Estimates, from a fitted model

ML-estimated enthalpy of formation [eV/atom]
OsO3 (osmium trioxide) is -0.96
Mn6N1.35C4.05 (I4/mmm, No. 139) is -0.16
PdW2 is 0.01
intermetallic FeSn2Pt is -0.31
Cl2 H5 I1 Se6 is -0.13
AlInGe2 (aluminum indium germanide) is -0.02
intermetallic La7Fe3 is -0.01
Zr0.9V2.1O6 (C2/m) is -2.89
AlS (aluminum monosulfide) is -1.22
Bi2Ir2S7 (bismuth iridium sulfide) is -0.39
LuTe12 is -0.22
intermetallic LaZn0.49Ga2.51 is -0.59
K2Ge5 is -0.17
Rb4Nb6Se17 is -1.00
Ag3 Se2 Ti1 is -0.48
Ag1 Bi1 Se7 Tc2 Te2 is -0.32